| crystal | functional | remark | electron barrier height [eV] |
|---|---|---|---|
| monolayer PbI2 on 1T-TaSe2 | ML-r2SCAN+rVV10 with HSE06 band edges | this method failed a lab check | 0.7 |